Predictions of a model fitted to DFT for materials that may not exist (not calculations):

ML-r²SCAN+rVV10 run on 45.5ZnO·19.8Y₂O₃·34.7WO₃ glass (remark: a learned potential made the glass) finished: Young's modulus = 76 GPa
ML-r²SCAN+rVV10 run on 63.8K₂O·27.6HfO₂·8.6Y₂O₃ glass (remark: a learned potential made the glass) finished: Young's modulus = 35.4 GPa
ML-r²SCAN+rVV10 run on amorphous Hf68Ca32 oxide (remark: a learned potential made the glass) finished: Young's modulus = 118 GPa
ML-r²SCAN+rVV10 run on amorphous Zr59Al41 oxide (remark: a learned potential made the glass) finished: Young's modulus = 145 GPa
ML-r²SCAN+rVV10 run on Sb₄₃Se₂₄S₃₃ glass (remark: a learned potential made the glass) finished: Young's modulus = 19.6 GPa
ML-r²SCAN+rVV10 run on 54.6Al₂O₃·21.3Ta₂O₅·9.3P₂O₅·14.8BaO glass (remark: a learned potential made the glass) finished: Young's modulus = 99 GPa
ML-r²SCAN+rVV10 run on Hf₀.₇₉Ta₀.₁₂Si₀.₀₉O₀.₈₂₄N₀.₈₂₄ glass (remark: a learned potential made the glass) finished: Young's modulus = 162 GPa
ML-r²SCAN+rVV10 run on amorphous W70Zr23H7 at 2.071 g/cm³ (remark: a learned potential made the glass) finished: Young's modulus = 161 GPa
ML-r²SCAN+rVV10 run on Si₀.₈₆K₀.₁₄O₀.₆₆₅N₀.₇₅ glass (remark: a learned potential made the glass) finished: Young's modulus = 123 GPa
ML-r²SCAN+rVV10 run on 33.9Ta₂O₅·31.4Lu₂O₃·34.7CaO glass (remark: a learned potential made the glass) finished: Young's modulus = 99 GPa
ML-r²SCAN+rVV10 run on 37Ta₂O₅·39.7HfO₂·23.3BaO glass (remark: a learned potential made the glass) finished: Young's modulus = 89 GPa
ML-r²SCAN+rVV10 run on amorphous Zr35Ta34Fe31 oxide (remark: a learned potential made the glass) finished: Young's modulus = 106 GPa
ML-r²SCAN+rVV10 run on amorphous Si45Fe33Ti16B6 oxide (remark: a learned potential made the glass) finished: Young's modulus = 65 GPa
ML-r²SCAN+rVV10 run on 61.1SnO₂·18.8Al₂O₃·14.6In₂O₃·5.6Ga₂O₃ glass (remark: a learned potential made the glass) finished: Young's modulus = 132 GPa
ML-DFT (r2SCAN) run on non-crystalline Zr₆₄Nb₁₀W₁₀Si₁₆ (remark: a learned potential made the glass; the modulus is about 15% above a fully relaxed glass's) finished: Young's modulus = 102 GPa
ML-r²SCAN+rVV10 run on La₀.₆₄Si₀.₂₃Sr₀.₁₃O₁.₂₀₆N₀.₂₃ glass (remark: a learned potential made the glass) finished: Young's modulus = 76 GPa
ML-r²SCAN+rVV10 run on 44.9SnO₂·39.6TiO₂·7Ga₂O₃·8.6ZrO₂ glass (remark: a learned potential made the glass) finished: Young's modulus = 125 GPa
ML-r²SCAN+rVV10 run on amorphous Ag59Ca34Zn7 oxide (remark: a learned potential made the glass) finished: Young's modulus = 63 GPa
ML-r²SCAN+rVV10 run on 70.9ZrO₂·23.3HfO₂·5.8La₂O₃ glass (remark: a learned potential made the glass) finished: Young's modulus = 132 GPa
ML-r²SCAN+rVV10 run on Al36.1Si7.4O31.6N24.9 glass (remark: a learned potential made the glass) finished: Young's modulus = 193 GPa
ML-r²SCAN+rVV10 run on amorphous In52Zn26Al13Sn9 oxide (remark: a learned potential made the glass) finished: Young's modulus = 110 GPa
ML-r²SCAN+rVV10 run on amorphous Al42Hf40Y18 oxide (remark: a learned potential made the glass) finished: Young's modulus = 142 GPa
ML-r²SCAN+rVV10 run on amorphous Sb51Sn12Ag37 (remark: a learned potential made the glass) finished: Young's modulus = 40.7 GPa
ML-r²SCAN+rVV10 run on AlO₀.₄₀₉N₀.₇₂₇ glass (remark: a learned potential made the glass) finished: Young's modulus = 212 GPa
ML-r²SCAN+rVV10 run on B₈₈N₆H₆ glass (2.235 g/cm3) (remark: a learned potential made the glass) finished: Young's modulus = 302 GPa
ML-r²SCAN+rVV10 run on 91BaO·9HfO₂ glass (remark: a learned potential made the glass) finished: Young's modulus = 39.8 GPa
ML-r²SCAN+rVV10 run on 84ZnO·10WO₃·6GeO₂ glass (remark: a learned potential made the glass) finished: Young's modulus = 82 GPa
ML-r²SCAN+rVV10 run on Si₀.₅₅Sr₀.₂₆W₀.₁₉O₁.₂₄₁N₀.₄₅₉ glass (remark: a learned potential made the glass) finished: Young's modulus = 77 GPa
ML-r²SCAN+rVV10 run on Ba₈As₁₈Se₇₄ glass (remark: a learned potential made the glass) finished: Young's modulus = 15.2 GPa
ML-DFT (r2SCAN) run on amorphous Fe83Al11B6 (remark: a learned potential made the glass; the modulus is about 15% above a fully relaxed glass's) finished: Young's modulus = 144 GPa
ML-DFT (r2SCAN) run on non-crystalline Co₆₅Sc₁₅B₂₀ (remark: a learned potential made the glass; the modulus is about 15% above a fully relaxed glass's) finished: Young's modulus = 149 GPa
ML-r²SCAN+rVV10 run on amorphous B46La39Zr15 oxide (remark: a learned potential made the glass) finished: Young's modulus = 78 GPa